Output of a DFT surrogate for possibly hypothetical materials

Within ML-r2SCAN+U, monoclinic InNi2O7Y (space group Cm) is found to have a formation energy from the elements of -1.72 eV/atom.
Substitutional O in orthorhombic P (phosphorus) (space group Cmce) was studied in ML-HSE06 hybrid DFT (remark: further charges may be stable), where its trap level E_t − E_v (0/-1) equals 0.07 eV.
Within ML-HSE06 hybrid DFT, the O self-interstitial in rhombohedral InO3Sc (space group R-3) (remark: further charges may be stable) is found to have a trap level E_t − E_v (+1/0) of 0.84 eV.
tetragonal Fe3RuTi4 (space group P4/mmm) was studied in ML-r2SCAN meta-GGA, where its formation energy from the elements equals -0.38 eV/atom.
Within ML-r2SCAN meta-GGA, amorphous Si36Y34Al30 oxide (remark: a learned potential made the glass) is found to have a ΔE_form of -3.29 eV/atom.
Within ML-r2SCAN+rVV10, amorphous Sb40Ag10Se50 (remark: a learned potential made the glass) is found to have a gravimetric density of 5.66 g/cm^3.
Within ML-r2SCAN meta-GGA, rhombohedral AlPd3Zn3 (space group R-3m) is found to have a predicted energy gap of 0.00 eV.
Within ML-r2SCAN meta-GGA, a neutral O vacancy in Hf5Mo3O19 (space group P-1) (O-rich) is found to have an E_f of 3.66 eV.
Within ML-r2SCAN meta-GGA, hexagonal ordered Mg2IrGa0.5Al0.5 (space group P-6m2) is found to have a rigidity modulus of 42.7 GPa.
Within ML-r2SCAN meta-GGA, rhombohedral Nb5O14Y (space group R3) is found to have a r2SCAN electronic dielectric constant of 5.27.
Within ML-r2SCAN meta-GGA, a (100)-oriented surface of tetragonal ordered In1.5Ga0.5S3 (space group I4_1/amd) is found to have an E_surf of 0.31 J/m^2.
triclinic Cs2Li2O4Ti (space group P-1) was studied in ML-r2SCAN+D4, where its ε(0) equals 9.5.
Within ML-r2SCAN+rVV10, glassy La2O3–Li2O (77 mol% La2O3, 23 mol% Li2O) (remark: a learned potential made the glass) is found to have an elastic modulus (E) of 74 GPa.
Within ML-r2SCAN meta-GGA, a (101)-oriented surface of tetragonal BiMgOS (space group P4/nmm) is found to have an E_surf of 0.36 J/m^2.
Within ML-HSE06 hybrid DFT, tetragonal O4STi (space group I-4) is found to have a predicted energy gap of 3.13 eV.
Within ML-r2SCAN with HSE06 band edges, the AuSb2/O-terminated diamond (100) interface (remark: this method failed a lab check) is found to have a Schottky barrier height for electrons of 2.78 eV.
Sn-site Al in orthorhombic AsBePSn (space group I2_12_12_1) (in the growth that favours it most) was studied in ML-r2SCAN with HSE06 band edges (remark: further charges may be stable), where its defect formation energy at mid-gap equals 0.04 eV.
tetragonal BCu7Ni4W4 (space group I-42m) was studied in ML-r2SCAN meta-GGA, where its rigidity modulus equals 89 GPa.
the Hf2Au/AlAs (001) interface was studied in ML-r2SCAN meta-GGA, where its interfacial energy per unit area (γ_int) equals 0.65 J/m^2.
C on P's site in MgAl5Si2P9 (space group P3m1) was studied in ML-HSE06 hybrid DFT (remark: further charges may be stable), where its trap level E_t − E_v (0/-1) equals 0.11 eV.
Within ML-r2SCAN+rVV10 with HSE06 band edges, Fddd TiGe2(111) on R-3m TlBiO2(10-14) (remark: this method failed a lab check) is found to have a Schottky barrier height for electrons of 0.14 eV.
rhombohedral CaCl8Cr2Zn (space group R3m) (at 300 K) was studied in ML-r2SCAN meta-GGA, where its lattice thermal conductivity κ_l in the absence of isotopic disorder equals 0.96 W/m-K.
Within ML-r2SCAN+rVV10, glassy Hf0.39Al0.35Y0.26O1.03N0.44 (remark: a learned potential made the glass) is found to have a per-atom formation energy of -2.96 eV/atom.
Within ML-r2SCAN meta-GGA, monoclinic CaLi4N6Si2Sr2 (space group C2/m) is found to have a compression modulus of 97 GPa.
Within ML-r2SCAN+rVV10 with HSE06 band edges, Ir(001) on SrF2(111) (fluorite structure) is found to have a Schottky barrier height for electrons of 4.28 eV.
Within ML-r2SCAN+rVV10 with HSE06 band edges, Pnma NaMgF3(010) on C2/c Y2MoO6(110) is found to have an E_v(NaMgF3) - E_v(Y2MoO6) of -2.83 eV.
Ba2GeS3F2 (space group Pnma) was studied in ML-r2SCAN meta-GGA, where its m_h* equals 2.36 m₀.
Within ML-r2SCAN meta-GGA, melt-quenched amorphous Fe69Hf25Si6 (at.%) (remark: a learned potential made the glass; the modulus is about 15% above a fully relaxed glass's) is found to have an elastic modulus (E) of 129 GPa.
Within ML-r2SCAN+U, a neutral O vacancy in Ti3O5 (space group P-1) (O-rich) is found to have an E_f of 6.13 eV.
dolomite-type B2BaO6Sn was studied in ML-r2SCANh (remark: without LO-TO splitting), where its highest Γ-point phonon frequency equals 1268 cm⁻¹.
NaCa2ReN4 (space group Pmn21) was studied in ML-r2SCAN meta-GGA (remark: without LO-TO splitting), where its highest Γ-point phonon frequency equals 956 cm⁻¹.
the In0.6875Al0.3125As0.5625Sb0.4375/Al0.5In0.5As interface, (001) orientation, at the in-plane lattice constant of GaAs0.1875P0.8125 was studied in ML-HSE06+SOC (remark: this method failed a lab check), where its E_c(In0.5Al0.5As) - E_c(In0.6875Al0.3125As0.5625Sb0.4375) equals 0.27 eV.